Calculated results with some random noise added

polar orthorhombic hafnium oxide in Pca21, Zr-Zr pair (Zr_Hf–Zr_Hf) by approximate DFT-HSE06 -> (0/-) level's depth below the conduction band minimum 0.35 eV
h-boron nitride, B-C pair (B_N–C_N) by approximate DFT-HSE06 (remark: B_N–C_N(+3) may not be converged) -> (3+/+) level relative to the valence band maximum -0.39 eV